Neural-network predictions for possibly hypothetical materials

* amorphous SiO₂–La₂O₃–Ta₂O₅ (59.2 mol% SiO₂, 23.2 mol% La₂O₃, 17.6 mol% Ta₂O₅): an ML model of a learned potential density 5.15 g/cm³
* 1L InSe supported on 1T-TaSe₂: ML-r2SCAN+rVV10 unrelaxed work of separation 0.24 J/m²